Rough figures, taken from calculations and perturbed at random.

Density functional theory with approximate r²SCAN (Ansatz, on a learned potential's structure, mesh ang: 32) puts the segregation energy per defect for a Σ11(113) GB in Ir with interstitial H at site 1 at about -0.3 eV.
Turning to a Σ5(310) grain boundary in Cu with S in hole 1 and O in hole 3, the approximate LDA (Quantum ESPRESSO, on a learned potential's structure, mesh ang: 42) segregation energy per defect amounts to -1.27 eV.
The entry for the S-substituted Mo Σ3(110) twist grain boundary (loose site) records the approximate r2SCAN segregation energy per defect as about -0.69 eV.
At the approximate r2SCAN level, the segregation energy per defect for a Σ7(123) grain boundary in Cu with its roomy atom taken out and its tight atom taken out is -1.1 eV.
When the (11-22) grain boundary of Ru interstitially co-doped with C at site 1 and O at site 3 is treated with approximate r²SCAN (VASP, on a learned potential's structure, cutoff ev: 450, mesh ang: 32, semicore: True), the segregation energy per defect is about -0.4 eV.
If you need the segregation energy per defect for a Σ5(310) grain boundary in W with C in hole 1, approximate r²SCAN (Ansatz, relaxing) gives -2.30 eV.
The approximate r²SCAN (VASP) prediction for the segregation energy per defect of the Co Σ27(115) GB with two H interstitials (sites 1 and 3) and Si substituting for Co at the compressed site is -0.5 eV.
Within the approximate r²SCAN (Ansatz, on a learned potential's structure, mesh ang: 32) approximation, the segregation energy per defect for a Σ13(510) grain boundary in Mo with C for its tight atom takes the value about -1.1 eV.
For the segregation energy per defect for a Σ5(210) grain boundary in Cu with C in hole 3, in a 2-fold cell, the approximate HSE06 (Ansatz, on a learned potential's structure, coarse mesh) value is -0.89 eV.
Result for the Σ13(510) boundary of Mo with C segregated to both interstitial position 1 and the spacious substitutional site, approximate r2SCAN level, segregation energy per defect: -0.6 eV.
Going by approximate r2SCAN, the segregation energy per defect for a Σ5(310) GB in Mo with O substituted at the compressed site should be -2.6 eV.
